ML-r²SCAN+D3 predicts that melt-quenched amorphous Si₅₃As₃₇Sb₁₀ (at.%) (remark: a learned potential made the glass) has an energy of formation of -0.18 eV/atom.

ML-DFT (r2SCAN) gives the (10-1) surface of HfGa2Si3Te9 [Cm] a valence band maximum below the vacuum level of 5.25 eV.

ML-DFT (r2SCAN) predicts that CdCa₂Se₃ [C2/c, No. 15] has a high-frequency dielectric constant ε_∞ (r2SCAN) of 6.30.

ML-DFT (r2SCAN) predicts that RhPb on c-BN(110) has an interfacial energy per unit area (γ_int) of 3.58 J m⁻².